Approximate values from a learned model for possibly hypothetical materials (not first-principles results):

- ZnTm<sub>2</sub>BaO<sub>5</sub> (I4/mcm): ML-r2SCAN infrared intensity sum 6572 km/mol